Wherever a method is named below, the value is a machine-learned estimate of what it would give, not a calculation or measurement. Some random noise has been added.

Result for a V_Al-Cl_O pair in θ-Al2O3 (C2/m, No. 12), estimated HSE level, binding energy (positive if they attract) (between neutral defects): 6.98 eV.
The estimated HSE pairing energy (> 0 is attractive) for neutral pair from neutral constituents for interstitial Ni next to interstitial Ni in diamond-cubic Ge (Fd-3m) is 0.6 eV.
Estimated relaxed separation work (lower of the values for leaving the impurity on the film or on the substrate) for the Au (111)/Mo-ended MoB$_2$ (0001) interface after the addition of B at a dose of 1.1e15 cm^-2 (remark: this method has passed no lab check, and failed one on pairs that react) (estimated r2SCAN+rVV10): about 2.9 J/m^2.
In this work, the relaxed interfacial work of separation for the TiN (001)/Si-ended V$_3$Si (111) stack with H impurities at 1.1e15 cm⁻² between the layers (remark: this method has passed no lab check, and failed one on pairs that react) at the estimated r2SCAN+rVV10 level is 1.3 J/m^2.
We report the estimated HSE binding energy (positive if they attract) (between neutral defects) for the O_N–Be_B center in h-BN as 5.6 eV.
If estimated r²SCAN is used for Co at an interstitial site at the buried interface of LaGa$_2$ (relaxed from COD 8101139)-covered Si (110) (remark: an idealized interface), the resulting interface segregation energy (lowest-energy interface site minus semiconductor bulk site) is -2.3 eV.
If estimated HSE is used for V_{Sr}-Na_{Sr} in tetragonal SrTiO₃ (I4/mcm), the resulting binding energy (positive if they attract) (between neutral defects) is -0.18 eV.
For a system consisting of a N-for-O substitution next to a Bi-for-Ge substitution in rutile GeO$_{2}$ (P4$_{2}$/mnm), the estimated HSE binding energy (positive if they attract) (between neutral defects) is about 2.9 eV.
For reference, the estimated r2SCAN+rVV10 work of separation (relaxed separated slabs minus the joined interface, per unit area, with the impurity on its preferred side) for the TiAl (101)/Pd-ended PdCoO$_2$ (0001) stack with 8.8e14 Cl atoms per square centimetre between the layers (remark: this method has passed no lab check, and failed one on pairs that react) is 1.18 J/m^2.
If you need the relaxed film-substrate work of separation for the Rh (111)/Li$_3$PO$_4$ (110) interface after the addition of 0.42 ML of O (remark: not checked against measurements), estimated r²SCAN gives about 0.10 J/m^2.
In this work, the association energy for neutral pair from neutral constituents (energy cost of separating the pair) for the Ni–S complex (Ni(Si)–S(C)) in 4H-silicon carbide (P6_3mc) at the estimated HSE level is 4.2 eV.
The value we adopt for the estimated HSE complex binding energy (positive = bound) for neutral pair from neutral constituents of In on Zn's site next to Ti on Zn's site in ZnTe (F-43m) is 0.72 eV.
For reference, the estimated HSE trap binding energy (last interstitial only, all species neutral, positive if trapped) for W at an interstitial site held at a vacant site bordered by three Al in substitutional positions in diamond-cubic Ge (Fd-3m) is 3.08 eV.
For interstitial Fe next to interstitial Ni in cubic Y2O3 (Ia-3), we find the estimated HSE pairing energy (energy cost of separating the pair) for neutral pair from neutral constituents to be 0.79 eV.
